Machine-learning estimates, not calculations

compound  system  functional  remark  result
monoclinic HfO<sub>2</sub>  Sn–N defect pair (Sn<sub>Hf</sub>–N<sub>O</sub>)  estimated HSE06 hybrid DFT  -  binding energy for Fermi level at the host's own trapped hole's level (positive = bound) 0.23 eV
4H-SiC  Si–Cu defect pair (Si<sub>C</sub>–Cu<sub>Si</sub>)  ML-predicted HSE06 hybrid DFT  shallow levels aren't counted  E(1+/2+) - E<sub>VBM</sub> 0.33 eV